Surrogate-model predictions

As hopping between interstitial positions in rhombohedral LiTaO3 (R3c, rhombohedral) (charge state +3) was studied in ML-predicted r²SCAN, where its migration barrier equals 1.89 eV.

Within surrogate HSE, vacancy-mediated Re diffusion on the Si sublattice in 3C-SiC (F-43m, cubic) (charge state -1) is found to have a migration barrier of 4.67 eV.

Within estimated HSE, Lu hopping between interstitial positions in InP (charge state +3) is found to have a migration barrier of 2.03 eV.

Within ML-estimated HSE, Sb hopping between interstitial positions in ZnSe (charge state +3) is found to have a migration barrier of 1.22 eV.

Within estimated HSE, Fe migration by the vacancy mechanism in In2O3 (Ia-3) (bixbyite, on In's site, paired with a vacancy of In, charge -2) is found to have a migration barrier of 2.11 eV.

W hopping between interstitial positions in orthorhombic Si2N2O (Cmc21, orthorhombic) (charge state 0) was studied in ML-estimated r²SCAN, where its migration barrier equals 0.92 eV.

Within ML-HSE, Ge hopping between interstitial positions in θ-Al2O3 (C2/m, monoclinic) (charge state -2) is found to have a migration barrier of 1.03 eV.

Within estimated r²SCAN, I hopping between interstitial positions in GaN (charge state +1) is found to have a migration barrier of 1.13 eV.

Sr hopping between interstitial positions in rutile SnO2 (P42/mnm, tetragonal) (charge state +2) was studied in ML-HSE, where its migration barrier equals 0.58 eV.

Vacancy-mediated B diffusion on the Ti sublattice in C54 TiSi2 (Fddd, orthorhombic) was studied in ML-estimated r²SCAN, where its migration barrier equals 3.21 eV.

Te hopping between interstitial positions in MgO (charge state 0) was studied in ML-estimated r²SCAN, where its migration barrier equals 0.93 eV.

Within estimated r²SCAN, Ta hopping between interstitial positions in zinc-blende ZnS (F-43m, cubic) (charge state 0) is found to have a migration barrier of 0.99 eV.

Within estimated r²SCAN, Au hopping between interstitial positions in bulk 2H-WSe2 (P63/mmc, hexagonal) (charge state +1) is found to have a migration barrier of 0.85 eV.

Sn hopping between interstitial positions in ZnTe (charge state +4) was studied in estimated HSE, where its migration barrier equals 1.55 eV.

Vacancy-mediated Pd diffusion on the Si sublattice in Si (charge state +1) was studied in estimated r²SCAN, where its migration barrier equals 1.28 eV.

Within ML-estimated r²SCAN, vacancy-mediated Cd diffusion on the Si sublattice in fluorite-type NiSi2 (Fm-3m, cubic) is found to have a migration barrier of 1.94 eV.

Vacancy-mediated Al diffusion on the Zr sublattice in tetragonal ZrO2 (P42/nmc, tetragonal) (charge state -5) was studied in ML-estimated HSE, where its migration barrier equals 2.59 eV.

S hopping between interstitial positions in GaAs (charge state +2) was studied in ML-predicted r²SCAN, where its migration barrier equals 1.16 eV.

Vacancy-mediated O diffusion on the Ni sublattice in orthorhombic NiSi (Pnma, orthorhombic) was studied in estimated r²SCAN, where its migration barrier equals 2.09 eV.

Within estimated r²SCAN, F migration by the interstitial mechanism in TiO2 (P42/mnm) (rutile, charge +1) is found to have a migration barrier of 1.55 eV.

Within ML-r²SCAN, vacancy-mediated C diffusion on the O sublattice in hexagonal La2O3 (P-3m1, trigonal) (charge state +2) is found to have a migration barrier of 1.05 eV.

Vacancy-mediated As diffusion on the O sublattice in bixbyite Y2O3 (Ia-3, cubic) (charge state -1) was studied in estimated r²SCAN, where its migration barrier equals 2.98 eV.

Within estimated HSE, vacancy-mediated As diffusion on the Zn sublattice in ZnO (charge state -1) is found to have a migration barrier of 1.82 eV.

Vacancy-mediated Zr diffusion on the Ga sublattice in GaP (charge state -2) was studied in ML-estimated r²SCAN, where its migration barrier equals 2.15 eV.

Pd hopping between interstitial positions in polar orthorhombic HfO2 (Pca21, orthorhombic) (charge state +2) was studied in surrogate r²SCAN, where its migration barrier equals 2.24 eV.

Vacancy-mediated Nb diffusion on the C sublattice in diamond-cubic C (Fd-3m, cubic) (charge state +1) was studied in surrogate HSE, where its migration barrier equals 8.11 eV.

Within surrogate r²SCAN, Mn hopping between interstitial positions in ordered zinc-blende In0.5Ga0.5As (P-4m2, tetragonal) (charge state 0) is found to have a migration barrier of 0.34 eV.

P migration by the vacancy mechanism in TiC (Fm-3m) (rock-salt, on C's site, paired with a vacancy of C) was studied in ML-estimated r²SCAN, where its migration barrier equals 4.37 eV.

Y hopping between interstitial positions in fluorite-type CaF2 (Fm-3m, cubic) (charge state +3) was studied in ML-estimated r²SCAN, where its migration barrier equals 2.26 eV.

Within ML-predicted r²SCAN, Lu hopping between interstitial positions in cuprite Cu2O (Pn-3m, cubic) (charge state +1) is found to have a migration barrier of 0.6 eV.

Fe migration by the vacancy mechanism in ZrN (Fm-3m) (rock-salt, on Zr's site, paired with a vacancy of Zr) was studied in ML-predicted r²SCAN, where its migration barrier equals 3.4 eV.

F hopping between interstitial positions in rock-salt TaC (Fm-3m, cubic) was studied in ML-estimated r²SCAN, where its migration barrier equals 1.27 eV.